Machine-learning estimates, not calculations

silicon, interstitial Cl next to interstitial Cr; ML-HSE06 (remark: shallow levels aren't counted); position of the +1/0 level above the VBM: 0.99 eV
β-Ga2O3, Si on the Ga sublattice with the Mo_Ga substitutional defect as its nearest neighbour; estimated HSE06 (remark: shallow levels aren't counted); energy of the +4/+3 transition below the conduction band bottom: 3.08 eV
bulk hexagonal BN, Be in place of one B atom paired with Sr at a B site; estimated HSE06 (remark: shallow levels aren't counted); 0/-1 ionization level above the VBM: 2.44 eV
monoclinic HfO2 [P21/c], strontium substituting for hafnium next to a Ni_i interstitial; ML-estimated HSE06; binding energy (positive if they attract) (between neutral defects): 4.55 eV
β-Si3N4, Hf_Si-V_Si complex; surrogate HSE06 (remark: shallow levels aren't counted); location of ε(-2/-3) above the valence band edge: 3.12 eV
2H-AlN, iron at an aluminum site next to lutetium replacing an aluminum atom; surrogate HSE06; binding energy (Fermi level at the conduction band's bottom): 0.18 eV
Si2N2O [Cmc21], +2 state of C substituting N and migrating via a N vacancy, orthorhombic; ML-r2SCAN; energy barrier for diffusion (excluding formation): 3.95 eV
molybdenite (MoS2) [P63/mmc], magnesium on the molybdenum site beside substitutional carbon on the sulfur sublattice; ML-HSE06; binding energy (Fermi level at the valence band's top): 1.37 eV
bixbyite In2O3, one Be atom in place of a host In atom adjacent to I substituting for O; estimated HSE06; complex binding energy for total charge +3: 2.2 eV
4H-SiC [P63mc], Sc substituting for C in the first coordination shell of Al on the Si sublattice; ML-predicted HSE06; charge-neutral pair binding energy: 1.98 eV
LiTaO3, +4 state of Pt_int, rhombohedral; ML-predicted r2SCAN; migration barrier: 2.97 eV
baddeleyite (ZrO2), W occupying one Zr site and Si at a site normally held by Zr on neighbouring sites; ML-estimated HSE06; neutral-state association energy: 0.13 eV